ML estimates (not calculations)

Calculations on a-WO3-La2O3-In2O3-HfO2 (18.1 mol% HfO2, 17.4 mol% La2O3 and 11.6 mol% In2O3, balance WO3) with ML-r2SCAN with HSE06's shift (remark: a learned potential made the glass; this method failed a lab check) yield a predicted Tauc bandgap Eg of 4.27 eV.

With ML-r2SCAN with HSE06's shift, we obtain for amorphous MgO/B2O3-doped SiO2 (10.6 mol% MgO and 5.8 mol% B2O3) (remark: a learned potential made the glass; this method failed a lab check) a predicted Tauc bandgap Eg of 7.29 eV.

Calculations on amorphous Sb51As13Ta36 with ML-r2SCAN with HSE06's shift (remark: a learned potential made the glass; this method failed a lab check) yield a predicted Tauc bandgap Eg of 1.55 eV.

Calculations on amorphous S72Zr28 oxynitride with 34% N with ML-r2SCAN with HSE06's shift (remark: a learned potential made the glass; this method failed a lab check) yield a predicted Tauc bandgap Eg of 3.65 eV.

With ML-r2SCAN with HSE06's shift, we obtain for a-La0.8Y0.2O1.5 (remark: a learned potential made the glass; this method failed a lab check) a predicted Tauc bandgap Eg of 4.92 eV.

With ML-r2SCAN with HSE06's shift, we obtain for a-La2O3-SiO2 (44.9 mol% La2O3, balance SiO2) (remark: a learned potential made the glass; this method failed a lab check) a predicted Tauc bandgap Eg of 5.88 eV.

With ML-r2SCAN with HSE06's shift, we obtain for amorphous Y14Ge9Te45S32 (remark: a learned potential made the glass; this method failed a lab check) a predicted Tauc bandgap Eg of 0.93 eV.

Calculations on a-Bi2O3-Nb2O5-ZnO (33.1 mol% Bi2O3 and 32.2 mol% Nb2O5, balance ZnO) with ML-r2SCAN with HSE06's shift (remark: a learned potential made the glass; this method failed a lab check) yield a predicted Tauc bandgap Eg of 3.76 eV.

With ML-r2SCAN with HSE06's shift, we obtain for Ta68Sb32 metallic glass (remark: a learned potential made the glass; this method failed a lab check) a predicted Tauc bandgap Eg of 2.41 eV.

Calculations on amorphous As44Ge11Te45 with ML-r2SCAN with HSE06's shift (remark: a learned potential made the glass; this method failed a lab check) yield a predicted Tauc bandgap Eg of 0.71 eV.

Calculations on a-Se47Zn33Te20 with ML-r2SCAN with HSE06's shift (remark: a learned potential made the glass; this method failed a lab check) yield a predicted Tauc bandgap Eg of 1.24 eV.

Calculations on a-Ge44As34Te22 with ML-r2SCAN with HSE06's shift (remark: a learned potential made the glass; this method failed a lab check) yield a predicted Tauc bandgap Eg of 0.38 eV.

With ML-r2SCAN with HSE06's shift, we obtain for a-Si0.85B0.15OxNy (N/(N+O) = 0.26) (remark: a learned potential made the glass; this method failed a lab check) a predicted Tauc bandgap Eg of 5.59 eV.

Calculations on a-ZrO2-B2O3-SiO2 (33.9 mol% SiO2 and 17 mol% B2O3, balance ZrO2) with ML-r2SCAN with HSE06's shift (remark: a learned potential made the glass; this method failed a lab check) yield a predicted Tauc bandgap Eg of 5.53 eV.

With ML-r2SCAN with HSE06's shift, we obtain for a-Hf0.67Ti0.26Si0.07O2 (remark: a learned potential made the glass; this method failed a lab check) a predicted Tauc bandgap Eg of 4.33 eV.

With ML-r2SCAN with HSE06's shift, we obtain for a-As43Se40Ge17 (remark: a learned potential made the glass; this method failed a lab check) a predicted Tauc bandgap Eg of 1.26 eV.